Estimates, from a fitted model

Rb3Ba6Ge2Sb3S16 is characterized by a room-temperature ML-estimated band-gap energy of 2.42 electronvolts.
CuGeB2O6 is characterized by a room-temperature ML-estimated highest phonon frequency of 1279 cm⁻¹.
Ta5Ga is characterized by a room-temperature ML-estimated Young's modulus of 309 gigapascals.
hexagonal V3In [P63/mmc] is characterized by a room-temperature ML-estimated C12 of 75 GPa.
ZnSe0.99S0.01 is characterized by a room-temperature ML-estimated thermal conductivity k of 10.7 W/(m K).
Ce0.7Eu0.3O1.925 is characterized by a room-temperature ML-estimated volume per atom V₀ of 13.45 Å³.
Co3S4O10Br2 is characterized by a room-temperature ML-estimated band-gap energy of 3.27 electronvolts.
Fe2HgO4 is characterized by a room-temperature ML-estimated electron effective mass of 1.6 m₀.
Pd(FeGe)6 is characterized by a room-temperature ML-estimated volume per atom V₀ of 13.64 Å³.
SrEu2Se4 is characterized by a room-temperature ML-estimated formation enthalpy of -2.07 eV/atom.
CaBa2CuGa2F14 is characterized by a room-temperature ML-estimated volume per atom V₀ of 14.29 Å³.
O3Ir is characterized by a room-temperature ML-estimated θ_D of 513 K.
BiOBr0.15I0.85 is characterized by a room-temperature ML-estimated static relative permittivity of 50.
EuMg is characterized by a room-temperature ML-estimated melting point of 770 K.
SiTe3Se is characterized by a room-temperature ML-estimated κ_L of 2.92 W/m·K.
Sr4TaCoNi2O10 is characterized by a room-temperature ML-estimated band-gap energy of 2.22 electronvolts.